Surrogate-model predictions (not first-principles results).

## In32BiP31 (P-43m), Ge on P's site
ML-r2SCAN with HSE06 band edges results
remark: further charges may be stable
transition level ε(0/−1) measured from the VBM: 0.11 eV

## monoclinic LiPrO2 (P21/c, no. 14), Zr-on-Pr substitution
ML-DD-RSH-CAM results
remark: further charges may be stable; 4f levels left out
transition level ε(0/−1) measured from the VBM: 5.65 eV